Estimates for ideal, clean interfaces

With ML-r2SCAN+rVV10, we obtain for a film of IrO2(110) (P4_2/mnm) on CrSBr(001) (Pmmn) (remark: this method failed a lab check: work of separation) a separation work of 0.34 J m-2. With ML-r2SCAN+rVV10, we obtain for a film of LaBi(100) (Fm-3m) on Zr2Ni(211) (I4/mcm) a separation work of 1.85 J m-2. Calculations on Fd-3m ZnAl2O4(100) on P-421m BaTe3(001) with ML-r2SCAN+rVV10 yield a separation work of 1.2 J m-2. Calculations on a film of CoPt(101) (P4/mmm) on Nb3Sn(100) (Pm-3n) with ML-r2SCAN+rVV10 yield a separation work of 3.63 J m-2.